About these data: all values are estimated by a machine-learned model of the named method and are neither calculated nor measured. Some random noise has been added.

Property: pair binding energy (neutral charge states, negative if unbound); system: the 1NN complex of the Fe_i defect with the Sb-on-O substitution in wurtzite BeO; ML-estimated HSE06 value: about 4.7 eV.
The ML-estimated HSE06 value of the neutral complex binding energy for the first-neighbour pair formed by substitutional S on the O site and one Fe atom in an interstitial position in α-Al2O3 is -0.2 eV.
The table lists the ML-estimated HSE06 neutral-state binding energy for an extra Pd atom between lattice sites adjacent to a single Mo atom replacing Hf in HfO2 (Pca21) as 4.8 eV.
Property: pairing energy (isolated neutral defects minus neutral pair, positive if bound); system: an interstitial Ag atom as a nearest neighbour of Br on the N sublattice in bulk hexagonal BN; ML-estimated HSE06 value: about 1.8 eV.
The ML-estimated HSE06 functional places the defect-defect binding energy for Cl on the As sublattice directly beside a vacancy left by a missing In atom in InGaAs2 (remark: all defects neutral) at 2.1 eV.
According to ML-estimated HSE06, the binding energy (cost of moving the two defects far apart, all species neutral) for substitutional Se on the O site paired with one Nb atom in an interstitial position at nearest-neighbour distance in quartz-type GeO2 equals -0.1 eV.
We consider polar orthorhombic HfO2 with the Mo interstitial sitting right next to Te substituting for O, for which the ML-estimated HSE06 binding energy (neutral pair relative to its separate neutral parts, positive if bound) is 1.51 eV.
The ML-estimated HSE06 data give the defect binding energy (pair and separate parts all uncharged, positive means bound) for a single H atom replacing O and the Ru_i defect on neighbouring sites in TiO2 (P42/mnm) as about 2.46 eV.
For one Si atom in place of a host N atom in the first coordination shell of Se at a site normally held by N in GaN, the ML-estimated HSE06 binding energy (neutral pair relative to its separate neutral parts, positive if bound) is 2.1 eV.
At the ML-estimated HSE06 level, the pair stabilization energy (energy saved by combining two neutral defects into a neutral complex) for Bi substituting for O and an interstitial Ta atom side by side in wurtzite ZnO is 1.69 eV.
In the ML-estimated HSE06 description of Al on the Te sublattice next to an added Sc atom on top of the layer in monolayer MoTe2, the neutral-pair binding energy (positive when the pair is more stable than its separate neutral parts) is 0.98 eV.
Modelling a single O atom replacing As in the first coordination shell of the Na-on-Al substitution in AlAs (F-43m) with ML-estimated HSE06, one finds that the defect binding energy (pair and separate parts all uncharged, positive means bound) is 3.25 eV.
